Surrogate-model predictions

When Ag interstitial migration in HfO2 (P21/c) (monoclinic, charge state 0) is calculated with ML-r²SCAN, the migration barrier is 2.1 eV.

We ran surrogate HSE on the O–Cl complex (O_C–Cl_C) in 4H-SiC (remark: shallow levels aren't counted) and found that its trap level Et − Ev (3+/2+) is 1.92 eV.